Surrogate-model predictions

[estimated HSE06] α-Al2O3, mobile interstitial Ru, q = 0: energy barrier for diffusion (excluding formation) = 2.06 eV
[estimated HSE06] hafnon, HfSiO4, Sn atom occupying a Hf site beside Hf replacing a Si atom: defect-pair binding energy for Hf_Si(0) + Sn_Hf(0) → Hf_Si–Sn_Hf(0) = 0.3 eV